Estimates, from a fitted model

Columns: ML-estimated elastic constant C44 [gigapascals]; ML-estimated formation enthalpy [eV/at.]
LaAlPd3S9 = 22.3 -0.85
Nb0.99Ta0.01C0.96 = 186 -0.73
InAsO4 = 51 -1.69
EuIF = 16.4 -3.08
Ca2.99Mg0.01Fe1.95Al0.05Si3O12 = 83 -2.99
Be0.4Ni0.6 = 116 -0.34
BiSb = 21.4 -0.03
TeZn3 = 21.8 -0.21
Ba3NdMg6As7 = 38.9 -1.10